Ga4AsSb3 (P-43m), (311) surface
functional: ML-r²SCAN
surface formation energy: 0.70 J/m^2

BaTi₈NiPt₂O₁₆ (C2/m, #12)
functional: ML-HSE
high-frequency dielectric constant ε∞: 6.95

BaSrCaMgO₄ (I4̄2m, #121)
functional: ML-r²SCAN
static εr: 19.7

monoclinic Y₂MoO₆
functional: ML-r²SCAN+U+rVV10
shear modulus: 58 GPa

C₁₄H₁₄N₄O₄Zn (Cc, #9), T = 300 K
functional: ML-r²SCAN
isotope-pure lattice thermal conductivity (LTC): 1.19 W/mK

SiB₃(100) with a PrCd(100) overlayer
functional: ML-r²SCAN+rVV10
remark: this method failed a lab check
work of separation (WoS): 3.20 J/m^2

Ru₂RhAl₃ (Cmmm, #65), (131) surface
functional: ML-r²SCAN
work function Φ: 4.74 eV

K₂Sr₄Si₈O₂₁ (P1̄, #2)
functional: ML-r²SCAN
average lattice thermal conductivity κL at 300 K without isotope scattering (Boltzmann transport equation, r2SCAN): 1.32 W/mK

Co₃Sc in contact with a-ZrO₂
functional: ML-r²SCAN
remark: a learned potential made the glass
unrelaxed W_sep: 3.51 J/m^2

junction between LaₓBi₁₋ₓScO₃ (x = 0.5) and Ba₀.₅Ca₀.₅Sn₀.₂₅Ge₀.₇₅O₃ (substrate: BiScO₃(001))
functional: an ML model of a dielectric-dependent hybrid with spin–orbit coupling
remark: this method failed a lab check
band offset VBM(La₀.₅Bi₀.₅ScO₃) − VBM(Ba₀.₅Ca₀.₅Sn₀.₂₅Ge₀.₇₅O₃): 1.17 eV

Rh₃Pd₂ (R3̄m, #166)
functional: ML-GGA-PBEsol
shear modulus: 109 GPa

B₂MoO₆ (I4̄2m, #121)
functional: ML-r²SCAN+rVV10
formation energy: -2.24 eV atom⁻¹